SrY2Si3O10 in P-1, Li on Sr's site by ML-r2SCAN with HSE06 band edges (remark: further charges may be stable) -> (-1/0) acceptor level above the valence band 1.7 eV
Cs$_2$CaCdBi$_2$ in P-4m2, tetragonal, lithium atom occupying a calcium lattice site (Li$_{Ca}$) by ML-r2SCAN+rVV10 with HSE06 band edges (remark: further charges may be stable) -> (-1/0) acceptor level above the valence band 0.1 eV
Mg2SnSiP4 in I-4, Y on Mg's site by ML-r2SCAN with HSE06 band edges (remark: further charges may be stable) -> (-1/0) acceptor level above the valence band 2.2 eV
AgScSe2 in P-3m1, N on Se's site by ML-r2SCAN with HSE06 band edges (remark: further charges may be stable) -> (-1/0) acceptor level above the valence band 0.0 eV
ordered Mg$_{0.5}$Zn$_{0.5}$Se in R3m, rhombohedral, silver atom occupying a zinc lattice site (Ag$_{Zn}$) by ML-r2SCAN+rVV10 with HSE06 band edges (remark: further charges may be stable) -> (-1/0) acceptor level above the valence band 1.0 eV
LiMgP in P4/nmm, tetragonal, lithium on the magnesium site (Li$_{Mg}$) by ML-HSE (remark: further charges may be stable) -> (-1/0) acceptor level above the valence band 0.1 eV
InNaTe$_2$ in P-42$_1$m, tetragonal, vacant sodium site (Va$_{Na}$) by ML-r2SCAN+rVV10 with HSE06 band edges (remark: further charges may be stable) -> (-1/0) acceptor level above the valence band 0.2 eV
SiC (carborundum) in R3m, rhombohedral, zinc atom occupying a silicon lattice site (Zn$_{Si}$) by ML-r2SCAN with HSE06 band edges (remark: further charges may be stable) -> (-1/0) acceptor level above the valence band 0.7 eV
Ba3NF3 in P21/m, S on F's site by ML-r2SCAN with HSE06 band edges (remark: further charges may be stable) -> (-1/0) acceptor level above the valence band 0.7 eV
In$_2$AlP$_3$ in Imm2, orthorhombic, vacant indium site (Va$_{In}$) by ML-HSE (remark: further charges may be stable) -> (-1/0) acceptor level above the valence band 0.9 eV
Ag$_3$TaS$_4$ in P-43m, cubic, nitrogen atom occupying a tantalum lattice site (N$_{Ta}$) by ML-HSE (remark: further charges may be stable) -> (-1/0) acceptor level above the valence band 1.4 eV
SrAlO2 in R-3m, F on O's site by ML-HSE (remark: further charges may be stable) -> (-1/0) acceptor level above the valence band 1.1 eV
FrMg$_2$GaSe$_4$ in I-42m, tetragonal, vacant francium site (Va$_{Fr}$) by ML-r2SCAN+rVV10 with HSE06 band edges (remark: further charges may be stable) -> (-1/0) acceptor level above the valence band 0.7 eV
Na2AuSb in Cmcm, Sn on Sb's site by ML-r2SCAN+rVV10 with HSE06 band edges (remark: further charges may be stable) -> (-1/0) acceptor level above the valence band 0.4 eV
Sr$_2$Ag(AsO$_4$)$_2$ in C2/m, monoclinic, arsenic on the silver site (As$_{Ag}$) by ML-r2SCAN with HSE06 band edges (remark: further charges may be stable) -> (-1/0) acceptor level above the valence band 2.4 eV
Li$_3$PO$_4$ (lithium orthophosphate) in Pmn2$_1$, orthorhombic, nitrogen atom occupying an oxygen lattice site (N$_{O}$) by ML-r2SCAN with HSE06 band edges (remark: further charges may be stable) -> (-1/0) acceptor level above the valence band 3.6 eV
MgSiP2 in I-42d, C on P's site by ML-r2SCAN with HSE06 band edges (remark: further charges may be stable) -> (-1/0) acceptor level above the valence band 0.4 eV
ordered In$_{0.25}$Al$_{0.75}$N in P3m1, trigonal, carbon atom occupying a nitrogen lattice site (C$_{N}$) by ML-HSE (remark: further charges may be stable) -> (-1/0) acceptor level above the valence band 1.0 eV
orthorhombic perovskite praseodymium indate, magnesium atom occupying an indium lattice site (Mg$_{In}$) by ML-r2SCAN with HSE06 band edges (remark: further charges may be stable; 4f levels left out) -> (-1/0) acceptor level above the valence band 0.6 eV
AgGaSiS$_4$ in I-4, tetragonal, magnesium atom occupying a gallium lattice site (Mg$_{Ga}$) by ML-r2SCAN with HSE06 band edges (remark: further charges may be stable) -> (-1/0) acceptor level above the valence band 0.6 eV
CdIn4As4S in R3m, Sb on S's site by ML-r2SCAN+rVV10 with HSE06 band edges (remark: further charges may be stable) -> (-1/0) acceptor level above the valence band 0.0 eV
ZnCd2Te3 in Cmc21, Ni on Cd's site by ML-HSE (remark: further charges may be stable) -> (-1/0) acceptor level above the valence band 1.1 eV
BaGeTeO$_6$ in P312, trigonal, nitrogen atom occupying an oxygen lattice site (N$_{O}$) by ML-HSE (remark: further charges may be stable) -> (-1/0) acceptor level above the valence band 3.0 eV
MnZrSe$_3$ in R3c, rhombohedral, nitrogen atom occupying a selenium lattice site (N$_{Se}$) by ML-HSE (remark: further charges may be stable) -> (-1/0) acceptor level above the valence band 0.0 eV
BaHf(BO$_3$)$_2$ in R-3c, rhombohedral, silicon atom occupying a boron lattice site (Si$_{B}$) by ML-HSE (remark: further charges may be stable) -> (-1/0) acceptor level above the valence band 4.1 eV
NASICON-type sodium zirconium arsenate, tungsten atom occupying a zirconium lattice site (W$_{Zr}$) by ML-HSE (remark: further charges may be stable) -> (-1/0) acceptor level above the valence band 4.6 eV
SiS$_2$ (silicon(IV) sulfide) in I-42d, tetragonal, bromine atom occupying a sulfur lattice site (Br$_{S}$) by ML-DD-RSH-CAM (remark: further charges may be stable) -> (-1/0) acceptor level above the valence band 3.6 eV
GeSi2As3 in Cm, Sn on As's site by ML-HSE (remark: further charges may be stable) -> (-1/0) acceptor level above the valence band 0.2 eV
TeSe$_5$ in C2, monoclinic, arsenic atom occupying a selenium lattice site (As$_{Se}$) by ML-r2SCAN+rVV10 with HSE06 band edges (remark: further charges may be stable) -> (-1/0) acceptor level above the valence band 0.4 eV
ScNiAs in F-43m, Mg on Sc's site by ML-HSE (remark: further charges may be stable) -> (-1/0) acceptor level above the valence band 0.0 eV
CdGaPS in R3m, Si on P's site by ML-DD-RSH-CAM (remark: further charges may be stable) -> (-1/0) acceptor level above the valence band 0.6 eV
AgInSe$_2$ (AISe) in I-42d, tetragonal, silver on the indium site (Ag$_{In}$) by ML-DD-RSH-CAM (remark: further charges may be stable) -> (-1/0) acceptor level above the valence band 0.4 eV